Calculated results with some random noise added

monoclinic HfO2, first-neighbour pair formed by one In atom in place of a host Hf atom and substitutional Ca on the Hf site by approximate HSE06 -> binding energy at E_F = mid-gap -0.45 eV
HfZrO4 [Pc], Si_Hf-H_i complex, an ordered alloy by approximate HSE06 -> binding energy (positive if they attract) (Si_Hf(0) + H_i(-1) → Si_Hf–H_i(-1)) 0.98 eV
wurtzite GaN [P63mc], C on the N sublattice paired with substitutional C on the N site at nearest-neighbour distance by approximate HSE06 -> +2/-1 level relative to the VBM 1.45 eV
β-Ga2O3, S_O substitutional defect in the first coordination shell of the Hf_Ga substitutional defect by approximate HSE06 (remark: Hf_Ga–S_O(+5) may not be converged; the host may rearrange around Hf_Ga–S_O(+5); S_O(+4) may not be converged; the host may rearrange around S_O(+4)) -> complex binding energy with E_F at the host's own trapped hole's level -1.47 eV
c-BN, one Si atom in place of a host B atom immediately neighbouring O at a site normally held by N by approximate HSE06 -> binding energy (positive if they attract) (O_N(+1) + Si_B(+1) → O_N–Si_B(+2)) -1.03 eV
molybdenite (MoS2) [P63/mmc], carbon replacing a sulfur atom paired with substitutional fluorine on the sulfur sublattice by approximate HSE06 (remark: at or just beyond a band edge in HSE06) -> ε(+1/0) above the valence band maximum 0.25 eV
monoclinic ZrO2 [P21/c], Ga_Zr substitutional defect as a nearest neighbour of one F atom in an interstitial position by approximate HSE06 (remark: the host may rearrange around F_i(0); F_i can rearrange into a lower defect) -> reaction energy gain for Ga_Zr(0) + F_i(0) → Ga_Zr–F_i(0) 2.59 eV
ZrN, Mo on the Zr site paired with a Zr vacancy, rock-salt by approximate r2SCAN (remark: The lowest form has the vacancy as far from the guest as the definition allows, so they may repel, and be kept together only by the definition) -> kinetic barrier to long-range diffusion (in all three dimensions) 4.1 eV